# Values estimated by a neural network for possibly hypothetical materials (not calculations)

Pnma Ir3Si4(100) on I4/mmm Pr2O2Te(101) / ML-r2SCAN+rVV10 with HSE06 band edges (remark: this method failed a lab check; 4f levels left out) / barrier height ΦBn: 1.01 eV
bilayer TlGaTe3 / ML-r2SCAN+rVV10 (remark: this method failed a lab check) / interfacial work of separation: 0.299 J/m²
ordered AgInTe0.5Se1.5 (C2), Sn substitutional on In (Sn_{In}) / ML-r2SCAN+rVV10 with HSE06 band edges (remark: further charges may be stable) / (0/1+) thermodynamic transition level above the valence band edge: 0.93 eV
ZrNi4Ga8 (I4/mmm) / ML-DFT (r2SCAN) / formation energy per atom: -0.38 eV/atom